Approximate values: calculated results with some random noise added.

Based on approximate r2SCAN, the migration energy barrier E_m parallel to the (0 0 1) plane for Cl_{i} diffusion in tetragonal tin monoxide (1+ charge state) is estimated at 1.4 eV.
Our approximate r2SCAN estimate of the energy barrier for migration along [0 0 1] for vanadium migration by the interstitial mechanism in HfO2 (Pca21, polar orthorhombic, charge +5) is 2.27 eV.
We report the approximate r2SCAN migration energy barrier E_m parallel to the (0 0 1) plane for H_{i} diffusion in wurtzite aluminum nitride (1+ charge state) as 0.5 eV.
We consider N_{i} diffusion in ordered zinc-blende As2GaIn (neutral charge state, unpaired electrons: 1) (remark: In r2SCAN, at the highest saddle, a mostly filled level lies 0.45 eV above the host's conduction edge, so with that method's gap the defect may not hold this charge there), for which the approximate HSE06 migration energy barrier E_m parallel to the (0 0 1) plane is 1.38 eV.
Going by approximate HSE06, the E_m (3D) for Zn_{i} diffusion in rock-salt magnesium oxide (2+ charge state) should be 0.83 eV.
